Estimated by a model fitted to DFT

compound, functional, work of separation [J/m²]
Pd(110)/TiAl3(112), ML-r2SCAN+rVV10, 4.29